Surrogate-model predictions

We ran ML-r2SCAN+rVV10 on monoclinic Cu2SiSe3(010)/orthorhombic Ca2GeO4(010) and found that its separation work is 1.09 J/m².

When cubic ScPt(111)/tetragonal Ni2B(211) is calculated with ML-r2SCAN+rVV10, the separation work is 3.3 J/m².

We ran ML-r2SCAN+rVV10 on orthorhombic CuSbS2(001)/orthorhombic Sr3Sn2O7(100) and found that its separation work is 0.6 J/m².

We ran ML-r2SCAN+rVV10 on cubic MgO(100)/cubic CsPbBr3(100) and found that its separation work is 0.4 J/m².

When cubic Mo(111)/orthorhombic Ti6Ge5(011) is calculated with ML-r2SCAN+rVV10, the separation work is 4.13 J/m².

We ran ML-r2SCAN+rVV10 on cubic TbAs(100)/cubic ThRh3(111) and found that its separation work is 2.48 J/m².

We ran ML-r2SCAN+rVV10 on Pm-3n Nb3Ge(111) on Im-3m Ta(111) and found that its separation work is 4.4 J/m².

We ran ML-r2SCAN+rVV10 on rhombohedral Ti5Al2C3(0001)/hexagonal SrP(10-10) (remark: this method failed a lab check: work of separation) and found that its separation work is 2.47 J/m².

When cubic CoSi2(111)/tetragonal NbBO4(100) is calculated with ML-r2SCAN+rVV10 (remark: this method failed a lab check: work of separation), the separation work is 1.51 J/m².

When cubic Nb(110)/cubic YZn(100) is calculated with ML-r2SCAN+rVV10, the separation work is 3.12 J/m².

When Fm-3m SrSe(100) on P213 RuSi(100) is calculated with ML-r2SCAN+rVV10, the separation work is 1.02 J/m².

When cubic Pt(110)/tetragonal WSi2(001) is calculated with ML-r2SCAN+rVV10, the separation work is 5.02 J/m².

When tetragonal InGaP2(112) [zincblende (110)]/tetragonal ZnF2(100) is calculated with ML-r2SCAN+rVV10, the separation work is 0.81 J/m².

We ran ML-r2SCAN+rVV10 on Ca(001) on TaN-ended Ta2N(10−11) (ε-Fe2N structure) (remark: this method has passed no lab check, and failed one on pairs that react) and found that its ideal work of separation (W_sep) is 1.91 J/m².

When rhombohedral Ba3Nb2O8(01-12)/orthorhombic YScO3(001) is calculated with ML-r2SCAN+rVV10, the separation work is 1.49 J/m².

We ran ML-r2SCAN+rVV10 on orthorhombic Ag3PS4(100)/orthorhombic AgCd2GaS4(100) and found that its separation work is 0.64 J/m².

When Fd-3m LuIr2(110) on Cmc21 Zn2PN3(100) is calculated with ML-r2SCAN+rVV10 (remark: this method failed a lab check: work of separation), the separation work is 2.35 J/m².

We ran ML-r2SCAN+rVV10 on cubic FeNi3(110)/hexagonal ThNi2(0001) and found that its separation work is 4.92 J/m².

We ran ML-r2SCAN+rVV10 on monoclinic Ga2O3(100)/tetragonal AlInAs2(100) [zincblende (110)] and found that its separation work is 0.8 J/m².

We ran ML-r2SCAN+rVV10 on tetragonal CaGeN2(110)/rhombohedral GeSb2Te4(0001) and found that its separation work is 0.37 J/m².

When Pm-3m ScRh3(110) on F-43m ZnSe(110) is calculated with ML-r2SCAN+rVV10 (remark: this method failed a lab check: work of separation), the separation work is 2.26 J/m².

When P-421c Pd4Se(100) on Pna21 ZnGeN2(010) is calculated with ML-r2SCAN+rVV10 (remark: this method failed a lab check: work of separation), the separation work is 2.59 J/m².

When hexagonal Nb2GaC(0001)/hexagonal Tb(10-11) is calculated with ML-r2SCAN+rVV10, the separation work is 3.07 J/m².

We ran ML-r2SCAN+rVV10 on Zn(0001) on SrMoO3(110) (cubic perovskite structure) (remark: this method has passed no lab check, and failed one on pairs that react) and found that its ideal work of separation (W_sep) is 0.87 J/m².

We ran ML-r2SCAN+rVV10 on Nb(110) on top of Sr-terminated SrZrO3(010) (remark: this method failed a lab check: a work of adhesion's change between two substrates) and found that its ideal work of separation (W_sep) is 1.29 J/m².

We ran ML-r2SCAN+rVV10 on cubic Rb2TeCl6(111)/trigonal La2O2Se(0001) and found that its separation work is 0.49 J/m².

When hexagonal TiB2(10-12)/orthorhombic RbO(011) is calculated with ML-r2SCAN+rVV10 (remark: this method failed a lab check: work of separation), the separation work is 0.61 J/m².

We ran ML-r2SCAN+rVV10 on hexagonal PtSn(10-11)/cubic Ti3InN(100) and found that its separation work is 3.21 J/m².

We ran ML-r2SCAN+rVV10 on orthorhombic BaPdS2(110)/tetragonal ZnSiAs2(101) and found that its separation work is 0.51 J/m².

We ran ML-r2SCAN+rVV10 on orthorhombic NiSi(001)/InSe(0001) [P-6m2] (remark: this method failed a lab check: work of separation) and found that its separation work is 0.47 J/m².

When tetragonal BaNb4O6(001)/orthorhombic Zr3AlN(001) is calculated with ML-r2SCAN+rVV10, the separation work is 2.15 J/m².

We ran ML-r2SCAN+rVV10 on Li(110) on top of CoSi(001) (remark: this method has passed no lab check, and failed one on pairs that react) and found that its ideal work of separation (W_sep) is 2.26 J/m².